A machine-learned model estimated all of the following values to approximate the stated functional; they are not calculations or measurements. Some random noise has been added.

In the ML-estimated HSE06 description of a complex of N at an interstitial site and Au substituting for Zn at nearest-neighbour separation in wurtzite ZnO, the binding energy (separated minus paired, all defects neutral) is about 1.42 eV.
What does ML-estimated r2SCAN give for the segregation energy per atom (most stable interface position minus a position inside the semiconductor) of Si at a site normally held by Ge at the plane of contact between Cd and Ge(001) (remark: an idealized interface)? 0.27 eV.
We report the ML-estimated r2SCAN best-site segregation energy for Sn substituting for Si at the amorphous Ta0.7La0.3O2.2/Si(001) interface (remark: an idealized interface; a learned potential made the glass) as -0.27 eV.
ML-estimated HSE06 puts the pair binding energy (neutral charge states, negative if unbound) for the 1NN complex of substitutional O on the Si site with Br substituting for Si in silicon at 2.90 eV.
